Values estimated by a neural network (not calculations).

* PbHfO3/Ba0.5Sr0.5ZrO3 heterojunction grown on LaInO3(001): an ML model of a dielectric-dependent hybrid + SOC (remark: this method failed a lab check) conduction band offset ΔE_c (positive if lower in PbHfO3) 1.0 eV
* NaTa0.25Sb0.75O3/Ba0.5Sr0.5Hf0.25Sn0.75O3 heterojunction grown on Sr0.5Pb0.5TiO3(001): an ML model of a dielectric-dependent hybrid + SOC (remark: this method failed a lab check) conduction band offset ΔE_c (positive if lower in NaTa0.25Sb0.75O3) 1.3 eV
* β-Al0.5In0.5GaO3/β-Ga2O3 on β-AlGaO3(010): an ML model of a dielectric-dependent hybrid + SOC (remark: this method failed a lab check) conduction band offset ΔE_c (positive if lower in β-Al0.5In0.5GaO3) 0.2 eV
* KNb0.5Sb0.5O3/Ba0.5Pb0.5ZrO3 heterojunction grown on BaZr0.75Sn0.25O3(001): an ML model of a dielectric-dependent hybrid + SOC (remark: this method failed a lab check) conduction band offset ΔE_c (positive if lower in KNb0.5Sb0.5O3) 1.3 eV
* PbHfO3/Ba0.5Sr0.5Zr0.5Sn0.5O3 on SrZrO3(001): an ML model of a dielectric-dependent hybrid + SOC (remark: this method failed a lab check) conduction band offset ΔE_c (positive if lower in PbHfO3) 1.9 eV
* β-Al0.5In0.5GaO3/β-Al0.5Ga1.5O3 on β-Al0.5In0.25Ga1.25O3(010): an ML model of a dielectric-dependent hybrid + SOC (remark: this method failed a lab check) conduction band offset ΔE_c (positive if lower in β-Al0.5In0.5GaO3) 0.5 eV
* β-Al0.5In0.5GaO3/β-(In0.125Ga0.875)2O3 heterojunction grown on β-Al0.75In0.25GaO3(−201): an ML model of a dielectric-dependent hybrid + SOC (remark: this method failed a lab check) conduction band offset ΔE_c (positive if lower in β-Al0.5In0.5GaO3) -0.2 eV
* CaHfO3/K0.5Ag0.5Ta0.75Sb0.25O3 heterojunction grown on K0.5Ag0.5Ta0.75Sb0.25O3(001): an ML model of a dielectric-dependent hybrid + SOC (remark: this method failed a lab check) conduction band offset ΔE_c (positive if lower in CaHfO3) -2.5 eV
* LaInO3/LaAl0.75Y0.25O3 heterojunction grown on KNb0.75Sb0.25O3(001): an ML model of a dielectric-dependent hybrid + SOC (remark: this method failed a lab check) conduction band offset ΔE_c (positive if lower in LaInO3) 1.1 eV
* BaSn0.5Ti0.5O3/LaScO3 heterojunction grown on K0.5Na0.5Nb0.5Sb0.5O3(001): an ML model of a dielectric-dependent hybrid + SOC (remark: this method failed a lab check) conduction band offset ΔE_c (positive if lower in BaSn0.5Ti0.5O3) 1.4 eV
* β-Al0.5In0.25Ga1.25O3/β-Al1.25In0.5Ga0.25O3 heterojunction grown on β-Al0.25Ga1.75O3(010): an ML model of a dielectric-dependent hybrid + SOC (remark: this method failed a lab check) conduction band offset ΔE_c (positive if lower in β-Al0.5In0.25Ga1.25O3) 0.2 eV
* SrHf0.25Sn0.75O3/SrZrO3 heterojunction grown on Ba0.5Pb0.5HfO3(001): an ML model of a dielectric-dependent hybrid + SOC (remark: this method failed a lab check) conduction band offset ΔE_c (positive if lower in SrHf0.25Sn0.75O3) 0.9 eV